This document contains no calculations or measurements, only machine-learned estimates of what each named method would give. Some random noise has been added.

With the ML-predicted HSE06 functional, the attachment energy (one extra neutral interstitial joining a neutral cluster, positive if bound) for Si containing a single Mn interstitial attached to a complex of one vacancy and two Te on adjoining lattice sites works out to 2.0 eV.
Q: What is the ML-predicted HSE06 pair binding energy (neutral charge states, negative if unbound) for an extra H atom between lattice sites and H substituting for Ge in adjacent positions in the SiGe, ordered as zinc blende (the real alloy is random) lattice? A: 2.5 eV.
Entry for silicon containing an extra Al atom between lattice sites and one Ru atom in an interstitial position as nearest neighbours: ML-predicted HSE06 binding energy (neutral pair relative to its separate neutral parts, positive if bound) = 0.9 eV.
The ML-predicted HSE06 value of the binding energy (separated minus paired, all defects neutral) for a pair of adjacent defects in SiGe comprising Ca on the Ge sublattice and the Cr-on-Si substitution is 1.9 eV.
Within ML-predicted HSE06, the pair binding energy for the W interstitial and an extra F atom between lattice sites in adjacent positions in the germanium lattice (remark: all defects neutral) comes to 1.0 eV.
ML-predicted HSE06 | a cluster of one Zn and two B substituted next to a vacancy in Si (Fd-3m) (remark: all defects neutral) | overall binding energy | about 3.2 eV
Within the ML-predicted HSE06 approximation, the interstitial trapping energy for a vacancy decorated with two Se on adjacent substitutional sites in Si after capturing H at an interstitial site (remark: all defects neutral) takes the value 2.4 eV.
Result for the first-neighbour pair formed by substitutional Mn on the Si site and Ba substituting for Ge in SiGe, ordered as zinc blende (the real alloy is random), ML-predicted HSE06 level, pair binding energy (energy of the isolated neutral defects minus that of the neutral pair): 2.15 eV.
In the case of the complex formed when one vanadium atom in an interstitial position joins a vacant site bordered by one Si in substitutional positions in Ge (Fd-3m) (remark: all defects neutral), the binding energy of the added interstitial from ML-predicted HSE06 is 4.1 eV.
Next is Mn at an interstitial site and one P atom in place of a host Ge atom on neighbouring sites in SiGe (F-43m), where ML-predicted HSE06 puts the pair binding strength (energy by which the neutral pair lies below its separate neutral constituents) at 0.8 eV.
Here the total cluster binding energy for the SeAsV complex in Si (Fd-3m) (remark: all defects neutral) is given by ML-predicted HSE06 as 4.6 eV.
